Estimates, from a fitted model

For each compound: ML-estimated thermal conductivity [W/(cm K)]; ML-estimated bulk modulus [gigapascals]; ML-estimated Debye temperature θ_D [K]
Pb0.74Sn0.26S | 0.0065 42.9 200
K3Fe3Si2S6O28 | 0.0323 44.0 430
Y0.97Sc0.03VO4 | 0.091 134 480
Fe6Ru8Se15 (space group I4/m) | 0.0311 63 240
Ba0.24Ca0.76GeO3 | 0.0212 97 450
As2NiS5 | 0.0272 24.9 240
SSb | 0.0144 26.8 200
Ba4GeB2N5F3 | 0.0160 67 270
Co9O8 | 0.110 177 510
LiY0.71Lu0.29F4 | 0.0434 83 400
Sc3FeO6 | 0.078 189 630
neodymium pyrogermanate | 0.0221 133 430
Ga4Se3 (space group Pnnm) | 0.0154 40.8 260
IrSe1.9O0.1 | 0.0476 121 250
ScAlNi4 | 0.232 162 440
Al0.45Cd0.55Sb0.5Te0.5 | 0.0317 49.9 200
Ca1.004Mg0.982Fe0.011Mn0.0028In0.0002C2O6 (space group R-3) | 0.057 98 580
AgCu4Se3 | 0.0115 72 200
Lu5Ga5Cu2O17 | 0.0396 166 420
Li5(PO4)Te | 0.0216 51 420
OIn3 | 0.149 52 180
RbGaSeCl2 | 0.0079 15.9 160
chromium diarsenide | 0.064 121 430
RbZn2Br5 | 0.0060 13.3 140